{"compound": "Mo2InCsO8(10-10) surface", "space_group": "P-3m1, No. 164", "method": "ML-r2SCAN", "E_vac − E_VBM [eV]": 7.93}
{"compound": "Y2CaS4(100) surface", "space_group": "I-4m2, No. 119", "method": "ML-r²SCAN+rVV10", "E_vac − E_VBM [eV]": 5.47}
{"compound": "ScAgNb2O7", "space_group": "I-4m2", "system": "(001) surface", "method": "ML-r2SCAN", "E_vac − E_VBM [eV]": 6.02}
{"compound": "TaBa2N3(010) surface", "space_group": "C2/c, No. 15", "method": "ML-r2SCAN", "E_vac − E_VBM [eV]": 2.24}
{"compound": "Ir4Ge3Sb6Se3(10-11) surface", "space_group": "R-3, No. 148", "method": "ML-r2SCAN", "E_vac − E_VBM [eV]": 4.88}
{"compound": "NaMgScWO6", "space_group": "P21", "system": "(10-1) surface", "method": "ML-r2SCAN", "E_vac − E_VBM [eV]": 6.52}
{"compound": "PuNaKBr6(0001) surface", "space_group": "P-31c, No. 163", "method": "ML-r2SCAN", "E_vac − E_VBM [eV]": 6.86}
{"compound": "Cs3CS3(10-2) surface", "space_group": "P21/c, No. 14", "method": "ML-r²SCAN+rVV10", "E_vac − E_VBM [eV]": 3.30}
{"compound": "XeBr2(101) surface", "space_group": "P21/c, No. 14", "method": "ML-r²SCAN+rVV10", "E_vac − E_VBM [eV]": 6.82}
{"compound": "PbCs2Te2(100) surface", "space_group": "P21/c, No. 14", "method": "ML-r2SCAN", "E_vac − E_VBM [eV]": 3.46}
{"compound": "NaCdVO4", "space_group": "Cmcm", "system": "(010) surface", "method": "ML-r²SCAN+U", "E_vac − E_VBM [eV]": 7.29}
{"compound": "GaTeBr(110) surface", "space_group": "Pnnm, No. 58", "method": "ML-r²SCAN+rVV10", "E_vac − E_VBM [eV]": 6.36}
{"compound": "KSmTe4PtS6(0001) surface", "space_group": "P3m1, No. 156", "method": "ML-r²SCAN+rVV10", "remark": "4f levels left out", "E_vac − E_VBM [eV]": 4.11}
{"compound": "DyOBr", "space_group": "P4/nmm", "system": "(101) surface", "method": "ML-r2SCAN", "remark": "4f levels left out", "E_vac − E_VBM [eV]": 6.63}
{"compound": "AlVO4", "space_group": "P3121", "system": "(01-12) surface", "method": "ML-r²SCAN+rVV10", "E_vac − E_VBM [eV]": 8.02}
{"compound": "BiKFr2F6(221) surface", "space_group": "Fm-3m, No. 225", "method": "ML-r2SCAN", "E_vac − E_VBM [eV]": 5.56}
{"compound": "RhBaRbH6(111) surface", "space_group": "F-43m, No. 216", "method": "ML-r2SCAN", "E_vac − E_VBM [eV]": 3.80}
{"compound": "Pt2Zr9Hf10Se6O36(100) surface", "space_group": "P21/m, No. 11", "method": "ML-r2SCAN", "E_vac − E_VBM [eV]": 6.14}
{"compound": "GaSc3O6(01-12) surface", "space_group": "R-3, No. 148", "method": "ML-r²SCAN+rVV10", "E_vac − E_VBM [eV]": 5.92}
{"compound": "TiO2", "space_group": "Pbcn", "system": "(010) surface", "method": "ML-r2SCAN", "E_vac − E_VBM [eV]": 7.79}
{"compound": "ST12 Si(101) surface", "method": "ML-r2SCAN", "E_vac − E_VBM [eV]": 5.08}
{"compound": "CdBaS2(211) surface", "space_group": "Pnma, No. 62", "method": "ML-r²SCAN+rVV10", "E_vac − E_VBM [eV]": 5.01}
{"compound": "Pb2HfZrO6", "space_group": "Cm", "system": "(001) surface", "method": "ML-r2SCAN", "E_vac − E_VBM [eV]": 5.31}
{"compound": "TaPr3O7(130) surface", "space_group": "Cmcm, No. 63", "method": "ML-r2SCAN", "remark": "4f levels left out", "E_vac − E_VBM [eV]": 5.66}
{"compound": "Sc5RbSe8(20-1) surface", "space_group": "C2/m, No. 12", "method": "ML-r²SCAN+rVV10", "E_vac − E_VBM [eV]": 4.56}
{"compound": "Be2BN2I(001) surface", "space_group": "C2/c, No. 15", "method": "ML-r2SCAN", "E_vac − E_VBM [eV]": 5.95}
{"compound": "LiSmMnSe3", "space_group": "Cmcm", "system": "(010) surface", "method": "ML-r2SCAN", "remark": "4f levels left out", "E_vac − E_VBM [eV]": 5.34}
{"compound": "Mo5O2S8", "space_group": "Cmcm", "system": "(150) surface", "method": "ML-r2SCAN", "E_vac − E_VBM [eV]": 5.48}
{"compound": "In2S3", "space_group": "P21/c", "system": "(010) surface", "method": "ML-r²SCAN+rVV10", "E_vac − E_VBM [eV]": 6.59}
{"compound": "HgMg2O3(12-32) surface", "space_group": "P-3m1, No. 164", "method": "ML-r2SCAN", "E_vac − E_VBM [eV]": 5.50}
{"compound": "AgCu6Ta3Li2Se12(10-1) surface", "space_group": "P21, No. 4", "method": "ML-r2SCAN", "E_vac − E_VBM [eV]": 4.96}
{"compound": "In3H14C12Br6Cl5(111) surface", "space_group": "P21, No. 4", "method": "ML-r²SCAN+rVV10", "E_vac − E_VBM [eV]": 6.65}